Q: What does ML-r2SCAN+rVV10 give for Al$_7$InSb$_4$P$_4$ (space group Pmn2$_1$, no. 31)?
A: The c-axis hole effective mass is 1.63 m_e.

Task: estimate the ML-r2SCAN result for Sr3CdGe2O8 (space group C2/c).
Answer: c-axis hole effective mass 2.75 m_e

Task: estimate the ML-r2SCAN+rVV10 result for Rb$_2$LiAlP$_2$ (space group Ibam, no. 72).
Answer: c-axis hole effective mass 0.95 m_e

Q: What does ML-r2SCAN+rVV10 give for ScAgBi$_2$Te$_5$ (space group Cmc2$_1$, no. 36)?
A: The c-axis hole effective mass is 0.83 m_e.

Q: What does ML-r2SCAN give for Sr$_2$GeTe$_3$F$_2$ (space group Pnma, no. 62)?
A: The c-axis hole effective mass is 2.74 m_e.

Q: What does ML-r2SCAN give for NaLaO$_2$ (space group I4$_1$/amd, no. 141)?
A: The c-axis hole effective mass is 4.1 m_e.

Task: estimate the ML-r2SCAN+U result for CaFeMoO$_6$ (space group P312, no. 149).
Answer: c-axis hole effective mass 5.5 m_e

Q: What does ML-r2SCAN give for MgAlGaS$_4$ (space group I$\bar{4}$, no. 82)?
A: The c-axis hole effective mass is 2.71 m_e.

Task: estimate the ML-r2SCAN+rVV10 result for Cs$_2$NaInP$_2$ (space group Imm2, no. 44).
Answer: c-axis hole effective mass 1.33 m_e

Q: What does ML-r2SCAN give for Sr2Pb2YCu3O8 (space group P2221)?
A: The c-axis hole effective mass is 0.77 m_e.

Q: What does ML-r2SCAN+rVV10 give for Na2HgSiS4 (space group I-4)?
A: The c-axis hole effective mass is 1.33 m_e.

Q: What does ML-r2SCAN give for LaCaH$_5$ (space group Cmcm, no. 63)?
A: The c-axis hole effective mass is 0.43 m_e.

Q: What does ML-r2SCAN give for LiPaCo$_2$O$_6$ (space group Pmn2$_1$, no. 31)?
A: The c-axis hole effective mass is 5.9 m_e.

Task: estimate the ML-r2SCAN+rVV10 result for RaCa$_2$N$_2$ (space group P$\bar{3}$m1, no. 164).
Answer: c-axis hole effective mass 1.80 m_e

Task: estimate the ML-r2SCAN result for UAu<sub>2</sub>BaS<sub>4</sub> (space group I222).
Answer: c-axis hole effective mass 2.63 m_e

Q: What does ML-r2SCAN+rVV10 give for YBiSe$_2$Br$_2$ (space group Pmm2, no. 25)?
A: The c-axis hole effective mass is 2.66 m_e.

Q: What does ML-r2SCAN give for ZrH$_2$Te (space group R3m, no. 160)?
A: The c-axis hole effective mass is 1.01 m_e.

Task: estimate the ML-r2SCAN+rVV10 result for BeCdSn$_2$As$_4$ (space group I$\bar{4}$, no. 82).
Answer: c-axis hole effective mass 0.34 m_e

Task: estimate the ML-r2SCAN+rVV10 result for Cs$_2$NbBr$_2$F$_4$ (space group P1, no. 1).
Answer: c-axis hole effective mass 21.5 m_e

Q: What does ML-r2SCAN+rVV10 give for KMoAsS4 (space group I4/mcm)?
A: The c-axis hole effective mass is 1.39 m_e.

Q: What does ML-r2SCAN+U give for Sr$_7$Fe$_4$O$_{13}$ (space group P2$_1$/c, no. 14)?
A: The c-axis hole effective mass is 5.2 m_e.

Task: estimate the ML-r2SCAN result for CaNi(CO$_3$)$_2$ (space group P4$_2$/mnm, no. 136).
Answer: c-axis hole effective mass 6.1 m_e

Q: What does ML-r2SCAN+rVV10 give for Ba2TeI2 (space group R-3m)?
A: The c-axis hole effective mass is 3.2 m_e.

Q: What does ML-r2SCAN+rVV10 give for Rb$_2$YInF$_6$ (space group R3, no. 146)?
A: The c-axis hole effective mass is 4.2 m_e.

Task: estimate the ML-r2SCAN+rVV10 result for KCa$_4$Sb$_3$ (space group P4/mmm, no. 123).
Answer: c-axis hole effective mass 0.38 m_e

Q: What does ML-r2SCAN+rVV10 give for C$_5$H$_{11}$NO$_2$Se (space group C2/c, no. 15)?
A: The c-axis hole effective mass is 2.76 m_e.

Task: estimate the ML-r2SCAN+rVV10 result for TlGdTe$_2$ (space group R$\bar{3}$m, no. 166).
Answer: c-axis hole effective mass 0.196 m_e

Q: What does ML-r2SCAN give for K5Y4Ti4O16F (space group I-4)?
A: The c-axis hole effective mass is 12.7 m_e.

Q: What does ML-r2SCAN+rVV10 give for Nd3ScSe6 (space group Cmc21)?
A: The c-axis hole effective mass is 0.79 m_e.

Q: What does ML-r2SCAN+rVV10 give for SnV2Br6 (space group C2)?
A: The c-axis hole effective mass is 5.4 m_e.

Q: What does ML-r2SCAN give for BaNa$_2$PuP$_4$ (space group I222, no. 23)?
A: The c-axis hole effective mass is 1.87 m_e.

Q: What does ML-r2SCAN give for BaNd2BeS5 (space group P21/c)?
A: The c-axis hole effective mass is 0.66 m_e.